Rough figures, taken from calculations and perturbed at random.

For the F-vacancy pair (F_O–v_O) in MgO, the binding energy (positive if they attract) (between neutral defects) expected from approximate HSE is -0.11 eV.
Evaluating the conduction offset (film less substrate) for the SiO2 (001) [I-42d]/BaTe (100) [Fm-3m] interface with approximate r2SCAN+rVV10 with HSE06 band edges gives about 1.28 eV.
In the approximate HSE06 with spin–orbit coupling description of In0.375Al0.625Sb/MgSe0.125Te0.875 on In0.375Al0.625Sb(110), the hole barrier from the first layer into the second is 1.34 eV.
The approximate HSE value of the migration barrier (along [0 0 1]) for Ar diffusing interstitially in SnO2 (P4_2/mnm, tetragonal, rutile, neutral) is about 0.6 eV.
For the unrelaxed work of separation of crystalline W on amorphous Al2O3 (remark: a learned potential made the glass), approximate r²SCAN yields 2.43 J/m².
The approximate PBE0 functional places the transition level above valence band (+5/+3) for Li on Zn's site next to S on O's site in wurtzite ZnO (P63mc) (remark: Li_Zn–S_O(+5) can rearrange into a lower defect; Li_Zn–S_O(+5) may not be converged; Li_Zn–S_O(+3) has rearranged away from the named sites; Li_Zn–S_O(+3) may not be converged) at about 0.63 eV.
The approximate HSE number for the binding energy (positive if they attract) (between neutral defects) of the Mg-vacancy pair (Mg_Hf–v_O) in HfO2 (Pca2_1, orthorhombic) (remark: the host may rearrange around Mg_Hf(0)) is about 6.72 eV.
For the segregation energy (from the interior of Si) for Te in place of Ge or Si at the interface of Si0.5Ge0.5 on Si(001) (1.69×10¹⁴ per cm²) (remark: the alloy is an ordered stand-in), the approximate HSE value is about 0.0 eV.
Checked the approximate r²SCAN segregation energy (from the interior of Ge) for P substituting for Ge or Si at the Ge/Si(111) heterointerface (1.95·10¹⁴ at./cm²) and got about -0.3 eV.
In this work, the hole barrier from the first layer into the second for the junction between InP and In0.8125Al0.1875P on In0.8125Al0.1875P(001) at the approximate HSE06 with spin–orbit coupling level is -0.1 eV.
With approximate r²SCAN, the lowest energy found relative to the nearest pair (charge 0, 4.04 Å apart) for the N-Ta pair (N_O–Ta_Hf) in ordered Hf0.5Zr0.5O2 (Pc, monoclinic, ordered alloy phase) is about 0.6 eV.
For reference, the approximate r²SCAN top of the highest hop in which the guest moves for Ru migration by the vacancy mechanism in Pt (Fm-3m, fcc, on Pt's site, paired with a vacancy of Pt) (remark: The final single points moved r2SCAN's barrier by -0.27 eV, so it depends on the k-points, or on which electronic state a run finds) is about 1.79 eV.
Method: approximate r2SCAN+rVV10 with HSE06 band edges; property: electron barrier from the lower sheet into the upper; structure: 1L-AlOCl/1L-Mo0.75W0.25S2; value: 3.11 eV.
Method: approximate HSE; property: binding energy (positive if they attract) (Ge_Al(+1) + v_Al(-3) → Ge_Al–v_Al(-2)); structure: the Ge-vacancy pair (Ge_Al–v_Al) in AlN (remark: v_Al can rearrange into a lower defect); value: 1.69 eV.
The approximate HSE data give the binding energy (positive if they attract) (between neutral defects) for the Zr-O pair (Zr_Hf–O_i) in monoclinic HfO2 (P2_1/c, monoclinic) as -0.5 eV.
Approximate HSE predicts the partition energy (inside In0.5Al0.5As less inside InP) for Bi replacing As or P at the interface of In0.5Al0.5As grown on InP(001) (1.43·10¹⁴ at./cm²) to be 0.16 eV.
The approximate HSE number for the segregation energy (from the interior of Si0.25Ge0.75) of Tl substituting for Ge or Si at the interface of Ge grown on Si0.25Ge0.75(001) (1.59·10¹⁴ at./cm²) (remark: the alloy is an ordered stand-in) is 0.0 eV.
